Surrogate-model predictions for known or invented materials.

Calculations on Y8Sn3SbTe4 (space group R-3m) with ML-DFT-HSE06 yield an estimated band-gap energy of 0.00 eV. Calculations on CsNaTl$_{2}$Xe$_{3}$Br$_{14}$ (space group Pca2$_{1}$) with ML-DFT-HSE06 yield an estimated band-gap energy of 2.09 eV. Calculations on CsBa$_{2}$AlTe$_{4}$ (space group Pnma) with ML-DFT-HSE06 yield an estimated band-gap energy of 2.67 eV. With ML-DFT-HSE06, we obtain for K$_{8}$Li$_{8}$S$_{7}$O (space group I4/mmm) an estimated band-gap energy of 3.96 eV. Calculations on CsRbO (space group P213) with ML-DFT-HSE06 yield an estimated band-gap energy of 2.73 eV. With ML-DFT-HSE06, we obtain for BeTl$_{2}$SiN$_{4}$ (space group Pmn2$_{1}$) an estimated band-gap energy of 1.36 eV. Calculations on Tl$_{2}$PbHgF$_{4}$ (space group C2/m) with ML-DFT-HSE06 yield an estimated band-gap energy of 2.44 eV. With ML-DD-r²SCANH with spin-orbit coupling, we obtain for Mg$_{2}$HgS$_{3}$ (space group Cc) an estimated band-gap energy of 3.47 eV. Calculations on C$_{12}$H$_{18}$N$_{4}$O (space group P-1) with ML-DD-r²SCANH with spin-orbit coupling yield an estimated band-gap energy of 6.04 eV. Calculations on Hf$_{2}$Tl$_{3}$Te$_{3}$SeS (space group P2$_{1}$/m) with ML-DFT-HSE06 yield an estimated band-gap energy of 0.00 eV. With ML-DFT-HSE06, we obtain for LaAs2 (space group P21/m) an estimated band-gap energy of 0.00 eV. Calculations on VCo$_{2}$Si$_{3}$RuRh$_{2}$ (space group C222$_{1}$) with ML-HSE06 with spin-orbit coupling yield an estimated band-gap energy of 0.08 eV. With ML-DFT-HSE06, we obtain for ordered Mg$_{0.25}$Zn$_{0.5}$Cd$_{0.25}$Se (space group P-1) an estimated band-gap energy of 2.43 eV. With ML-G0W0 with spin-orbit coupling, we obtain for ordered SiTe$_{0.5}$S$_{1.5}$ (space group P2$_{1}$/c) an estimated band-gap energy of 3.59 eV. Calculations on VCrRuSi (space group F-43m) with ML-DFT-HSE06 yield an estimated band-gap energy of 0.00 eV. With ML-DFT-HSE06, we obtain for NaGa$_{3}$Se$_{5}$ (space group P2$_{1}$/c) an estimated band-gap energy of 2.73 eV.